A fitted model's guesses.

Crystal	Symmetry	System	Theory	Result
Si13H10O5	P-1, triclinic	-	ML-r²SCAN+rVV10	me* 1.3 m_e
SrTiAs2O8	C2/m, monoclinic	-	ML-r²SCAN	electronic dielectric constant 3.6
Li2NaBO3	P21/c, monoclinic	(0 1 0) slab, from the bulk band edges	ML-r²SCAN	ionisation energy 5.3 eV
Sc2Cd2O5	R3m, rhombohedral	scandium–cadmium anti-site defect pair, charge: 0	ML-r²SCAN	energy required to interchange two atoms on nearby lattice sites -0.3 eV
Hf2Nb5C5	P-1	(100) surface	ML-r²SCAN	energy of oxygen adsorption with the regularized-restored SCAN (r²SCAN) functional -3.1 eV
Gd2GeO5	P21/c, monoclinic	temp. 300 K	ML-r²SCAN	isotope-pure lattice thermal conductivity (LTC) 2.1 W/m·K
MgSnP	C2/m	(310) surface	ML-PBEsol	work function φ 4.3 eV
SrSb2O6	P-31m, trigonal	temp. 300 K	ML-r²SCAN+U	isotope-pure lattice thermal conductivity (LTC) 11 W/m·K